Task: estimate the ML-DFT-r2SCAN result for the Sr_Ga + Ga_Sr antisite pair in Ga4SrO (C2/c, #15) (charge: 0).
Answer: ΔE for site exchange of a nearby atom pair 2.6 eV

Q: What does ML-DFT-r2SCAN give for the Ba_Sn + Sn_Ba antisite pair in BaIn6Sn (P4/mmm, #123) (charge: 0)?
A: The ΔE for site exchange of a nearby atom pair is 1.2 eV.

Q: What does ML-r2SCAN+rVV10 give for As and Te on each other's sites in As2Te3 (R-3m) (charge: 0)?
A: The ΔE for site exchange of a nearby atom pair is 0.5 eV.

Q: What does ML-r2SCAN+rVV10 give for the S_B + B_S antisite pair in AuBS2 (I-42d, #122) (charge: 0)?
A: The ΔE for site exchange of a nearby atom pair is 5.2 eV.

Task: estimate the ML-DFT-r2SCAN result for the Au_Ni + Ni_Au antisite pair in NiAuTe (I4/mmm, #139) (charge: 0).
Answer: ΔE for site exchange of a nearby atom pair 0.9 eV

Q: What does ML-DFT-r2SCAN give for the As_Y + Y_As antisite pair in Y2SbAs (P6_3/mmc, #194) (charge: 0)?
A: The ΔE for site exchange of a nearby atom pair is 8.4 eV.

Task: estimate the ML-DFT-r2SCAN result for the Zn_Ni + Ni_Zn antisite pair in ZnNi7Si8 (P-1, #2) (charge: 0).
Answer: ΔE for site exchange of a nearby atom pair 0.9 eV

Task: estimate the ML-r2SCAN+rVV10 result for the Zn_Sn + Sn_Zn antisite pair in ZnSnP2 (zinc tin phosphide) (I-42d, #122) (charge: 0).
Answer: ΔE for site exchange of a nearby atom pair 0.8 eV

Q: What does ML-DFT-r2SCAN give for the In_Nb + Nb_In antisite pair in Nb3In2Mo (P4_132, #213) (charge: 0)?
A: The ΔE for site exchange of a nearby atom pair is 1.2 eV.

Task: estimate the ML-DFT-r2SCAN result for the Be_Si + Si_Be antisite pair in Be2Si2As3P (C2, #5) (charge: 0).
Answer: ΔE for site exchange of a nearby atom pair 0.9 eV

Task: estimate the ML-DFT-r2SCAN result for La and Mg on each other's sites in La5Mg (P-62m) (charge: 0).
Answer: ΔE for site exchange of a nearby atom pair 0.5 eV

Q: What does ML-DFT-r2SCAN give for the Ga_Dy + Dy_Ga antisite pair in Dy2ThGa4 (Immm, #71) (charge: 0)?
A: The ΔE for site exchange of a nearby atom pair is 3.5 eV.

Task: estimate the ML-DFT-r2SCAN result for W and Ta on each other's sites in TaWB2 (I41md) (charge: 0).
Answer: ΔE for site exchange of a nearby atom pair 0.0 eV

Q: What does ML-DFT-r2SCAN give for the Ru_Na + Na_Ru antisite pair in Na4Li3SiB3Ru (P4/nmm, #129) (charge: 0)?
A: The ΔE for site exchange of a nearby atom pair is 2.2 eV.

Task: estimate the ML-DFT-r2SCAN result for the S_Ag + Ag_S antisite pair in AgS (Fm-3m, #225) (charge: 0).
Answer: ΔE for site exchange of a nearby atom pair 1.8 eV

Q: What does ML-DFT-r2SCAN give for Au and Ir on each other's sites in AuIr (Pnma) (charge: 0)?
A: The ΔE for site exchange of a nearby atom pair is 0.1 eV.

Task: estimate the ML-DFT-r2SCAN result for the Al_Ru + Ru_Al antisite pair in Sc4RuCu2Al (R-3m, #166) (charge: 0).
Answer: ΔE for site exchange of a nearby atom pair 0.1 eV

Q: What does ML-DFT-r2SCAN give for the Ca_Ge + Ge_Ca antisite pair in Ca5Ge2N6 (C2/m, #12) (charge: 0)?
A: The ΔE for site exchange of a nearby atom pair is 3.7 eV.

Q: What does ML-DFT-r2SCAN give for the In_Ni + Ni_In antisite pair in NiInGa4 (Pmmm, #47) (charge: 0)?
A: The ΔE for site exchange of a nearby atom pair is 1.8 eV.

Task: estimate the ML-DFT-r2SCAN result for Ca and B on each other's sites in Sr2Ca(BO3)2 (R-3m) (charge: 0).
Answer: ΔE for site exchange of a nearby atom pair 3.8 eV

Q: What does ML-DFT-r2SCAN give for the Zr_C + C_Zr antisite pair in ZrTi2C (P-3m1, #164) (charge: 0)?
A: The ΔE for site exchange of a nearby atom pair is 5.5 eV.

Q: What does ML-DFT-r2SCAN give for the Tl_Ge + Ge_Tl antisite pair in Tl4Ge3O12 (I-43d, #220) (charge: 0)?
A: The ΔE for site exchange of a nearby atom pair is 2.5 eV.

Q: What does ML-DFT-r2SCAN give for Cd/V site exchange in Cd2VO3(PO4) (Cm, #8) (charge: 0)?
A: The ΔE for site exchange of a nearby atom pair is 4.3 eV.

Q: What does ML-DFT-r2SCAN give for the Fe_Ti + Ti_Fe antisite pair in Fe3Ti4 (C2/m, #12) (charge: 0)?
A: The ΔE for site exchange of a nearby atom pair is 0.8 eV.

Task: estimate the ML-DFT-r2SCAN result for the Ga_As + As_Ga antisite pair in ScAsGa (Pnma, #62) (charge: 0).
Answer: ΔE for site exchange of a nearby atom pair 1.4 eV

Task: estimate the ML-DFT-r2SCAN result for Fe and Ni on each other's sites in NiFe2O4 (C2/m) (charge: 0).
Answer: ΔE for site exchange of a nearby atom pair 0.7 eV

Q: What does ML-DFT-r2SCAN give for the Pd_Au + Au_Pd antisite pair in Pd3Cu5Au3 (Cm, #8) (charge: 0)?
A: The ΔE for site exchange of a nearby atom pair is 0.0 eV.

Q: What does ML-DFT-r2SCAN give for the Si_Zn + Zn_Si antisite pair in Ba2Zn4Fe3Si3BOs (I-4, #82) (charge: 0)?
A: The ΔE for site exchange of a nearby atom pair is 0.6 eV.

Task: estimate the ML-DFT-r2SCAN result for the Hf_Zr + Zr_Hf antisite pair in HfZrScIr (P4_2mc, #105) (charge: 0).
Answer: ΔE for site exchange of a nearby atom pair -0.1 eV

Q: What does ML-r2SCAN+rVV10 give for Ge and Te on each other's sites in Y8GeTe3Se3 (R-3m) (charge: 0)?
A: The ΔE for site exchange of a nearby atom pair is 0.2 eV.

Task: estimate the ML-r2SCAN+U result for Tl/V site exchange in TlV4O10 (Pmm2, #25) (charge: 0).
Answer: ΔE for site exchange of a nearby atom pair 1.7 eV

Q: What does ML-r2SCAN+rVV10 give for Nb and O on each other's sites in Nb3O4 (P63/m) (charge: 0)?
A: The ΔE for site exchange of a nearby atom pair is 8.9 eV.